trigonal Ba₂H₃Cl in P-3m1, no. 164, temperature: 300
functional: ML-r²SCAN
mean lattice thermal conductivity with one isotope of each element at 300 K by the Boltzmann equation in r2SCAN: 2.7 W/(m K)

CuMnInTe3 in Cm
functional: ML-r²SCAN
mean lattice thermal conductivity with one isotope of each element at 300 K by the Boltzmann equation in r2SCAN: 5 W/(m K)